Rough figures, taken from calculations and perturbed at random.

With the approximate LDA (Quantum ESPRESSO, on a learned potential's structure) functional, the segregation energy per defect for a Σ11(113) boundary in Cu with one O interstitial (site 1) per 3-fold supercell works out to about -1.16 eV.
The approximate DFT (r2SCAN) data give the segregation energy per defect for a (11-24) grain boundary in ruthenium with carbon replacing the host atom at the compressed site as about -0.5 eV.
Entry for a Σ27(115) grain boundary in Rh with O at interstitial site 1: approximate r²SCAN (VASP, on a learned potential's structure, cutoff ev: 450, mesh ang: 32, semicore: True) segregation energy per defect = -1.96 eV.
For reference, the approximate DFT (r2SCAN) segregation energy per defect for a Σ5(210) grain boundary in Cu with S at interstitial site 3 and substitutional C at the tight site (2-fold supercell) is -0.6 eV.
